Estimated by a model fitted to DFT

When the Cr-Fe pair (Cr(i)–Fe(i)) in α-Al2O3 (space group R-3c, rhombohedral) is calculated with ML-HSE06 (remark: shallow levels aren't counted), the Ec − ε(+3/+2) is 5.24 eV.
When the C-N pair (CO–NO) in hexagonal La2O3 is calculated with estimated HSE06 (remark: shallow levels aren't counted), the Ec − ε(+1/-1) is 1.76 eV.
When the N-Te pair (NSi–TeC) in 4H-SiC (space group P63mc, hexagonal) is calculated with estimated HSE06 (remark: shallow levels aren't counted), the donor ionization energy (+1/0) is 0.47 eV.
We ran surrogate HSE06 on Ba on Zr's site next to Cl on O's site in monoclinic ZrO2 (space group P21/c) (remark: shallow levels aren't counted) and found that its Ec − ε(+3/+1) is 4.46 eV.
When a vacancy of Cd next to interstitial vanadium (V, which isn't a vacancy) in zinc-blende CdTe (space group F-43m) is calculated with surrogate HSE06 (remark: shallow levels aren't counted), the Ec − ε(0/-1) is 0.32 eV.
When the Si-F pair (Si(Ti)–F(i)) in anatase TiO2 is calculated with ML-estimated HSE06 (remark: shallow levels aren't counted), the Ec − ε(+2/+1) is 3 eV.
We ran ML-HSE06 on the Mg-N pair (Mg(Al)–N(i)) in AlN (remark: shallow levels aren't counted) and found that its Ec − ε(-1/-2) is 2.14 eV.
We ran estimated HSE06 on Y on Mg's site next to interstitial H in MgO (space group Fm-3m) (remark: shallow levels aren't counted) and found that its Ec − ε(+2/0) is 2.43 eV.
When the P-Mn pair (P(Hf)–Mn(i)) in o-HfO2 (space group Pca21, orthorhombic) is calculated with ML-HSE06 (remark: shallow levels aren't counted), the Ec − ε(+4/+3) is 3.92 eV.
We ran estimated HSE06 on the Ca-Mo pair (CaGa–MoGa) in monoclinic Ga2O3 (remark: shallow levels aren't counted) and found that its Ec − ε(0/-1) is 0.57 eV.
When the Te-Na pair (Te(Si)–Na(i)) in Si is calculated with estimated HSE06 (remark: shallow levels aren't counted), the Ec − ε(+2/+1) is 0.78 eV.
When the Cd-Y pair (CdSi–YSi) in β-Si3N4 (space group P63/m, hexagonal) is calculated with estimated HSE06 (remark: shallow levels aren't counted), the donor ionization energy (+1/0) is 5.47 eV.
We ran surrogate HSE06 on C on Ga's site next to Re on Ga's site in wurtzite GaN (space group P63mc) (remark: shallow levels aren't counted) and found that its donor ionization energy (+1/0) is 0.62 eV.
We ran ML-predicted HSE06 on Zn on Zr's site next to interstitial Co in HfZrO4 (space group Pc) (an ordered alloy) (remark: shallow levels aren't counted) and found that its Ec − ε(-2/-3) is 0.43 eV.
When the Mg-H pair (Mg(Si)–H(i)) in tetragonal HfSiO4 (space group I41/amd, tetragonal) is calculated with ML-predicted HSE06 (remark: shallow levels aren't counted), the Ec − ε(+2/+1) is 6.88 eV.